{"compound": "copper (111) deposited on bismuth oxide (010)", "method": "ML-r²SCAN+rVV10 with HSE06 band edges", "n-type Schottky barrier [eV]": 1.25}
{"compound": "nickel (111) deposited on barium oxide (001)", "method": "ML-r²SCAN+rVV10 with HSE06 band edges", "n-type Schottky barrier [eV]": 1.43}
{"compound": "Ir(001) on TiO2-ended SrTiO3(001) (cubic perovskite structure)", "method": "ML-r²SCAN+rVV10 with HSE06 band edges", "n-type Schottky barrier [eV]": 0.69}
{"compound": "iron (110) deposited on diamond-type carbon (111)", "method": "ML-r²SCAN+rVV10 with HSE06 band edges", "n-type Schottky barrier [eV]": 3.90}
{"compound": "Ni(111) on CeO2(110) (fluorite structure)", "method": "ML-r²SCAN+rVV10 with HSE06 band edges", "n-type Schottky barrier [eV]": 0.90}
{"compound": "titanium nitride (001) deposited on lead tungstate (001)", "method": "ML-r²SCAN+rVV10 with HSE06 band edges", "n-type Schottky barrier [eV]": 0.64}
{"compound": "tin (100) deposited on calcium tungstate (112)", "method": "ML-r²SCAN+rVV10 with HSE06 band edges", "n-type Schottky barrier [eV]": 1.27}
{"compound": "zirconium (0001) deposited on barium oxide (001)", "method": "ML-r²SCAN+rVV10 with HSE06 band edges", "n-type Schottky barrier [eV]": -0.04}